formula  space group  case  method  remark  result
ZrW2Mn9  #166  -  ML-DFT (r2SCAN)  -  estimated energy band gap 0.0 eV
SrAu2O4 (100) on MoSe2 (0001)  -  -  ML-r2SCAN+rVV10  this method failed a lab check  separation work 0.6 J m-2
AgPdLaSn  #216  -  ML-DFT (r2SCAN)  -  Drude plasma frequency 3.5 eV
SiCuO2  #12  (100) surface  ML-r2SCAN+U+rVV10  -  IP 5.5 eV
amorphous As18Ga12Ge10Se60  -  -  ML-r2SCAN+D3  a learned potential made the glass  estimated Eg (without band tails) 1.7 eV
ITZO glass (Zn:Sn:In = 45:35:20)  -  -  ML-DFT (r2SCAN)  a learned potential made the glass  ε(0) 15
B26.8Si11O62.2 glass  -  -  ML-r2SCAN+rVV10  a learned potential made the glass  volumetric mass density 2.0 g/cm³
BaGaSnH  P3m1  -  ML-DFT (r2SCAN)  -  static dielectric constant ε0 21
K3ScBr6  #14  V_Br (q = 0) center, Br-rich  ML-r2SCAN+rVV10  -  formation enthalpy 3.7 eV
Zr25.1Hf8.8O62.8N3.3 glass  -  -  ML-r2SCAN+rVV10  a learned potential made the glass  volumetric mass density 6.6 g/cm³
Ba4ZnV3O12  #139  -  ML-r2SCAN+U  -  average electron effective mass 4 mₑ
K3OPb2Si2  #120  -  ML-DFT (r2SCAN)  -  G 12 GPa